Properties predicted by machine learning for possibly hypothetical materials

ML-r²SCAN run on Ca3Cu2Pt2Ge4 [Immm, no. 71] finished: reflectivity at 550 nm = 48.2 %
ML-r²SCAN run on Y5Zr [P-1] finished: reflectivity at 550 nm = 54.1 %
ML-r²SCAN run on YAg2Zn2 [Cm, no. 8] finished: reflectivity at 550 nm = 57.7 %
ML-r²SCAN run on Sc2PdGa [P4/mmm, no. 123] finished: reflectivity at 550 nm = 49.6 %
ML-r²SCAN run on LaMgZn [P-1] finished: reflectivity at 550 nm = 65.3 %
ML-r²SCAN run on Ni2Se [P4212, no. 90] finished: reflectivity at 550 nm = 53.0 %
ML-r²SCAN run on KO2 [Immm] finished: reflectivity at 550 nm = 9.7 %
ML-r2SCAN+U run on Cr7Ni2Rh2O18 [R3c, no. 161] finished: reflectivity at 550 nm = 19.2 %
ML-r²SCAN run on Zr2NbPd4P4 [Pm, no. 6] finished: reflectivity at 550 nm = 49.8 %
ML-r²SCAN run on TiNb2Ag3Bi6 [Pmmn, no. 59] finished: reflectivity at 550 nm = 54.3 %
ML-r²SCAN run on PrMnPd [P4/nmm, no. 129] finished: reflectivity at 550 nm = 51.8 %
ML-r²SCAN run on Ce5Ru3Al2 [R3] finished: reflectivity at 550 nm = 55.5 %